# ML estimates for real and hypothetical materials (not simulated directly)

With ML-r2SCAN meta-GGA, we obtain for amorphous FeZrB (atomic ratio Fe:Zr:B = 65:24:11) (remark: a learned potential made the glass) a mass density ρ_m of 7.17 g/cm3. With ML-r2SCAN+rVV10, we obtain for amorphous GeSbSe (atomic ratio Ge:Sb:Se = 43:10:47) (remark: a learned potential made the glass) a mass density ρ_m of 4.92 g/cm3.